Ta2MoCr (space group P4/mmm) | ML-DFT-r2SCAN | mean ε2 over 800–2500 nm (interband only, no Drude term) 38.3
Rh4Zn3As (space group #123) | ML-DFT-r2SCAN | mean ε2 over 800–2500 nm (interband only, no Drude term) 25.4
YCuGeBi3 (space group #111) | ML-r2SCAN+rVV10 | mean ε2 over 800–2500 nm (interband only, no Drude term) 41.3
Zr3MoP4 (space group P42/mnm) | ML-DFT-r2SCAN | mean ε2 over 800–2500 nm (interband only, no Drude term) 41.4